README: all listed values are machine-learned estimates of what the stated method would give and should not be cited as calculations or measurements. Some random noise has been added.

Applied to substitutional P at the Hf5Ge3 (Mn5Si3 type)/Si(001) interface (remark: an idealized interface), ML-predicted r2SCAN gives the segregation energy (best interface site versus semiconductor bulk, negative values favour pile-up) as -0.6 eV.
The ML-predicted r2SCAN prediction for the best-site segregation energy (interface minus semiconductor interior) of an interstitial Mo atom at the interface that Si(001) forms with BaGe (relaxed from COD 2311050) (remark: an idealized interface) is about -0.71 eV.
The ML-predicted r2SCAN+rVV10 data give the relaxed adhesion energy (work per area to split the interface, minimized over which surface keeps the impurity) for Ru(0001) on NbC(001) (rock salt structure) with a sheet density of 1.0e15 F atoms per cm² between them (remark: this method has passed no lab check, and failed one on pairs that react) as 1.6 J/m2.
Result for Bi at a site normally held by O directly beside one B atom in place of a host La atom in La2O3, ML-predicted HSE06 level, binding energy (cost of moving the two defects far apart, all species neutral): 2.6 eV.
The segregation energy (final minus initial energy as the dopant leaves the semiconductor interior for the best interface site) for the Pt_i defect at the plane of contact between Pb and Si(001) (remark: an idealized interface), according to ML-predicted r2SCAN, is -2.0 eV.
System: the Te-on-Ge substitution and an extra Al atom between lattice sites on neighbouring sites in germanium (remark: all defects neutral); functional: ML-predicted HSE06; defect-defect binding energy: 0.8 eV.
ML-predicted r2SCAN puts the segregation energy (dopant energy at the best interface site minus that inside the semiconductor) for one O atom in an interstitial position at the interface that Ge(111) forms with PtSi (remark: an idealized interface) at -0.5 eV.
The ML-predicted HSE06 binding energy (cost of moving the two defects far apart, all species neutral) for a complex of one Cr atom in an interstitial position and F occupying one O site at nearest-neighbour separation in Hf0.5Zr0.5O2 in hafnia's polar orthorhombic form, with Hf and Zr in alternate (001) planes is -0.5 eV.
We consider the Ga3NV cluster in germanium, for which the ML-predicted HSE06 total binding energy (neutral cluster relative to all its separate neutral parts, positive if bound) is about 3.1 eV.
For Zn at an interstitial site attached to a complex of one vacancy and four Al on adjoining lattice sites in silicon (remark: all defects neutral), ML-predicted HSE06 gives the incremental interstitial binding energy as about 2.0 eV.
